Machine-learning estimates, not calculations

Q: What does ML-estimated r2SCAN+rVV10 give for a MnSb(10-10)/ScAl3N4(010) [wurtzite (11-20)] junction (remark: this method failed a lab check: work of separation)?
A: The work of interfacial separation is 1.1 J/m^2.

Q: What does ML-estimated r2SCAN+rVV10 give for Mg(0001) on SrSnO3(001) (orthorhombic perovskite structure) (remark: this method failed a lab check: a work of adhesion's change between two substrates)?
A: The work of separation (WoS) is 2.7 J/m^2.

Task: estimate the ML-estimated r2SCAN+rVV10 result for Li(110) on TaB(101) (remark: this method has passed no lab check, and failed one on pairs that react).
Answer: work of separation (WoS) 2.3 J/m^2

Q: What does ML-estimated r2SCAN+rVV10 give for a Hf2Si(211)/Cr5B3(101) junction?
A: The work of interfacial separation is 5 J/m^2.